Estimates for ideal, clean interfaces

Crystal & Functional & Remark & Work of separation [J/m²] \\
\hline
tetragonal potassium tetrachloropalladate(II) (001) with a cubic PtAl (100) overlayer & surrogate r2SCAN+rVV10 & this method failed a lab check: work of separation & 0.91 \\
cubic hafnium nitride (100) with a cubic yttrium dodecaboride (100) overlayer & surrogate r2SCAN+rVV10 & - & 3.12 \\
cubic gallium arsenide (110) with a hexagonal Sc5Si3 (10-10) overlayer & surrogate r2SCAN+rVV10 & this method failed a lab check: work of separation & 2.14 \\
hexagonal Zr5Si3 (0001) with a trigonal tantalum hemicarbide (0001) overlayer & surrogate r2SCAN+rVV10 & - & 4.53 \\
lanthanum (111)/nickel disilicide (110) stack & surrogate r2SCAN+rVV10 & this method has passed no lab check, and failed one on pairs that react & 2.78 \\
molybdenum (110)/VSi-terminated trivanadium silicide (001) stack & surrogate r2SCAN+rVV10 & this method has passed no lab check, and failed one on pairs that react & 5.11 \\
cubic zinc selenide (100) with a rhombohedral LiPb (10-11) overlayer & surrogate r2SCAN+rVV10 & this method failed a lab check: work of separation & 1.11 \\
trigonal Ni2In3 (0001) with an orthorhombic zirconium monosilicide (010) overlayer & surrogate r2SCAN+rVV10 & - & 1.75 \\
Im-3m W(100) on Fm-3m Fe3Si(100) & surrogate r2SCAN+rVV10 & - & 5.54 \\
R-3m Y2C(0001) on I4/mmm Bi2O2Se(112) & surrogate r2SCAN+rVV10 & this method failed a lab check: work of separation & 3.5 \\
Pnma SrZnO2(001) on Imma NiFe2O4(100) [spinel (110)] & surrogate r2SCAN+rVV10 & - & 1.93 \\
titanium dioxide (101) (P42/mnm) with a rock-salt indium monotelluride (100) overlayer & surrogate r2SCAN+rVV10 & this method failed a lab check: work of separation & 0.68 \\
tetragonal Cu2CdSiTe4 (103) with a rhombohedral Ca2Pt3O8 (0001) overlayer & surrogate r2SCAN+rVV10 & - & 0.53 \\
cubic strontium fluoride (110) with a rhombohedral copper aluminum oxide (01-12) overlayer & surrogate r2SCAN+rVV10 & - & 0.84 \\
monoclinic Co2Al9 (001) with a fcc copper (100) overlayer & surrogate r2SCAN+rVV10 & - & 3.19 \\
cubic MgPd (111) with a ZrSi2-type hafnium digermanide (010) overlayer & surrogate r2SCAN+rVV10 & - & 2.77 \\
orthorhombic AuSn4 (110) with a cubic tantalum carbide (100) overlayer & surrogate r2SCAN+rVV10 & - & 1.05 \\
cubic BaMoO3 (100) with a bcc chromium (110) overlayer & surrogate r2SCAN+rVV10 & - & 3.13 \\
cubic indium phosphide (110) with an orthorhombic V3B4 (001) overlayer & surrogate r2SCAN+rVV10 & this method failed a lab check: work of separation & 2.74 \\
CuPd (110)/Ca-terminated calcium zirconate (010) stack & surrogate r2SCAN+rVV10 & this method failed a lab check: a work of adhesion's change between two substrates & 1.18 \\
orthorhombic beryllium silicon nitride (100) with a hexagonal hafnium (0001) overlayer & surrogate r2SCAN+rVV10 & this method failed a lab check: work of separation & 3.45 \\
L12 VRh3 (100) with a hexagonal ZrNi3 (0001) overlayer & surrogate r2SCAN+rVV10 & - & 4.68 \\
bcc chromium (100) with a tetragonal Ta4N5 (100) overlayer & surrogate r2SCAN+rVV10 & - & 3.04 \\
ilmenite-type calcium stannate (0001) with a tetragonal Hf2Ge (112) overlayer & surrogate r2SCAN+rVV10 & this method failed a lab check: work of separation & 1.34 \\